# Properties predicted by machine learning (not first-principles results)

| formula | space group | case | method | remark | result |
|---|---|---|---|---|---|
| AgH9NO7Si7Zn2 | P-1, #2 | - | ML-r2SCAN+rVV10 | - | elastic constant C66 15.6 GPa |
| CdCl2Cs2I2 | I4/mmm, #139 | - | ML-r2SCAN+rVV10 | - | zero-point energy 16.5 meV atom⁻¹ |
| SrSnS2 | Pm | at 300 K | ML-r²SCAN | - | CV/V 1.51 MJ/(m³ K) |
| BeO3Zn2 | Imm2, #44 | - | ML-r2SCAN shifted to the HSE06 gap | - | birefringence at 589 nm 0.0232 |
| MoO7Te2 | P21/c, #14 | - | ML-r²SCAN | - | r2SCAN gap without SOC 3.17 eV |
| Bi3C2Dy6 | I4/mmm, #139 | - | ML-r2SCAN+rVV10 | - | real part of the dielectric function at 633 nm 10.4 |
| AgH5C6SN2O2 | P21/c | - | ML-HSE06 | - | estimated SOC-corrected band gap 3.42 eV |
| O12P4Sn2Yb | I-4, #82 | - | ML-r2SCAN shifted to the HSE06 gap | - | birefringence at 589 nm 0.104 |
| As2Se3Si3 | Cmc21, #36 | T/K = 300 | ML-r2SCAN+rVV10 | - | lattice thermal conductivity at a grain size of 100 nm 3.03 W/m-K |
| C8H12F6N4O6Se2Zn | P-1, #2 | - | ML-r2SCAN+rVV10 | - | theoretical minimum κL 0.814 W/m-K |
| HgMg2Se4Zn | I-42m, #121 | zinc antisite on the magnesium site, at the chemical potential limit most favorable to the defect | ML-r2SCAN+rVV10 with HSE06 band edges | further charges may be stable | formation energy at the VBM for charge state 0 -0.02 eV |
| InLaS3V | P21/m, #11 | - | ML-r2SCAN+rVV10 | - | maximum spin moment within an atomic sphere 2.01 μ_B |